{"compound": "amorphous NiS (atomic ratio Ni:S = 85:15)", "method": "ML-r²SCAN+rVV10", "remark": "a learned potential made the glass", "density [g/cm³]": 8.23}
{"compound": "CoTaB glass (atomic ratio Co:Ta:B = 59:24:17)", "method": "ML-DFT-r2SCAN", "remark": "a learned potential made the glass", "density [g/cm³]": 11.63}
{"compound": "FeMoWB glass (atomic ratio Fe:Mo:W:B = 58:20:13:9)", "method": "ML-DFT-r2SCAN", "remark": "a learned potential made the glass", "density [g/cm³]": 10.06}
{"compound": "CoTaB glass (atomic ratio Co:Ta:B = 84:5:11)", "method": "ML-DFT-r2SCAN", "remark": "a learned potential made the glass", "density [g/cm³]": 9.36}
{"compound": "amorphous Al24.7Zr7.1Hf4.5Si1.1O62.5", "method": "ML-r²SCAN+rVV10", "remark": "a learned potential made the glass", "density [g/cm³]": 4.61}
{"compound": "amorphous Co69P31", "method": "ML-DFT-r2SCAN", "remark": "a learned potential made the glass", "density [g/cm³]": 7.66}
{"compound": "amorphous GeSbSeS (atomic ratio Ge:Sb:Se:S = 13:4:14:69)", "method": "ML-r²SCAN+rVV10", "remark": "a learned potential made the glass", "density [g/cm³]": 2.79}
{"compound": "amorphous Ti43S34Sc23 oxide", "method": "ML-r²SCAN+rVV10", "remark": "a learned potential made the glass", "density [g/cm³]": 3.41}